Surrogate-model predictions

the orthorhombic Pd$_{2}$B(010)/cubic Ta$_{3}$Al$_{2}$C(100) interface was studied in ML-predicted r2SCAN+rVV10, where its work of separation equals 3.8 J/m².
Within ML-predicted r2SCAN+rVV10, the hexagonal VP(10$\bar{1}$0)/tetragonal LaCuOS(001) interface (remark: this method failed a lab check: work of separation) is found to have a work of separation of 1.3 J/m².
Within ML-predicted r2SCAN+rVV10, the CaF2-type NiSi$_{2}$(111)/orthorhombic InBr(110) interface (remark: this method failed a lab check: work of separation) is found to have a work of separation of 0.6 J/m².
Within ML-predicted r2SCAN+rVV10, the cubic RhSi(100)/NaCl-type NaI(100) interface (remark: this method failed a lab check: work of separation) is found to have a work of separation of 0.7 J/m².
SrO(110) (rock salt structure) with a CuZn(110) overlayer was studied in ML-predicted r2SCAN+rVV10 (remark: this method failed a lab check: a work of adhesion's change between two substrates), where its work of separation equals 1.3 J/m².
Pm-3n Nb3Au(100) on P21/m HfTe3(001) was studied in ML-predicted r2SCAN+rVV10, where its work of separation equals 2.2 J/m².
Within ML-predicted r2SCAN+rVV10, P63/mmc PtSn(10-10) on P21/m MoTe2(001) is found to have a work of separation of 0.6 J/m².
the tetragonal FePt(100)/orthorhombic Ag$_{2}$SO$_{4}$(111) interface was studied in ML-predicted r2SCAN+rVV10 (remark: this method failed a lab check: work of separation), where its work of separation equals 1.4 J/m².
the tetragonal Y$_{2}$BiO$_{2}$(101)/hexagonal MoP(10$\bar{1}$1) interface was studied in ML-predicted r2SCAN+rVV10, where its work of separation equals 1.7 J/m².
Within ML-predicted r2SCAN+rVV10, the CaCu5-type YCo$_{5}$(0001)/cubic ScPd$_{3}$(111) interface is found to have a work of separation of 3.8 J/m².
Within ML-predicted r2SCAN+rVV10, C2/c NdNbO4(22-1) on R-3m NaHoS2(0001) is found to have a work of separation of 0.6 J/m².
the orthorhombic Nb$_{5}$B$_{6}$(010)/orthorhombic GaO$_{2}$H(100) interface was studied in ML-predicted r2SCAN+rVV10 (remark: this method failed a lab check: work of separation), where its work of separation equals 2.1 J/m².
Within ML-predicted r2SCAN+rVV10, Fd-3m LiZn(110) on P4132 Nb3Al2C(110) is found to have a work of separation of 2.7 J/m².
Within ML-predicted r2SCAN+rVV10, the CrB-type NiB(111)/tetragonal FePt(001) interface is found to have a work of separation of 4.8 J/m².
Pt3Sn(111) on LaInO3(001) (orthorhombic perovskite structure) was studied in ML-predicted r2SCAN+rVV10 (remark: this method failed a lab check: a work of adhesion's change between two substrates), where its work of separation equals 1.6 J/m².
Within ML-predicted r2SCAN+rVV10, P63/mmc C(0001) on Im-3m Na(111) is found to have a work of separation of 0.6 J/m².